{"formula": "monoclinic arsenic trioxide", "sg": "P21/c", "case": "As–O antisite pair, charge: 0", "xc": "ML-r2SCAN+rVV10", "energy to exchange two nearby atoms [eV]": 3.90}
{"formula": "OTa2C2", "sg": "Fddd", "xc": "ML-r2SCAN", "formation energy [eV/atom]": -1.05}
{"formula": "amorphous AsTeSe (atomic ratio As:Te:Se = 14:18:68)", "xc": "ML-r2SCAN+rVV10", "remark": "a learned potential made the glass", "density [g/cm³]": 4.63}
{"formula": "OsPt gate on HfO2", "xc": "ML-r2SCAN", "remark": "a learned potential made the glass; this method failed a lab check", "effective work function [eV]": 4.82}